A fitted model's guesses for materials that may not exist (not simulated directly):

We ran ML-r2SCAN+rVV10 on amorphous Si55In30P15 oxide (remark: a learned potential made the glass) and found that its Young's modulus is 66 GPa.